Surrogate-model predictions

Compound	Theory	Work per unit area to separate the interface into two free surfaces [J m⁻²]
bcc W(110)/FeB-type ZrGe(110) junction	surrogate r²SCAN+rVV10	3.78
rock-salt TbAs(100)/tetragonal Hf2Si(001) junction	surrogate r²SCAN+rVV10	2.64